ML-r²SCAN+rVV10 predicts that Tl₃MnSe₄ (thallium manganese selenide) (space group I4̄3m) (remark: without LO-TO splitting) has a highest Γ-point phonon frequency of 287 cm^-1.

ML-r²SCAN predicts that KLi₂NbSi₄O₁₂ (space group C2) (remark: without LO-TO splitting) has a highest Γ-point phonon frequency of 1124 cm^-1.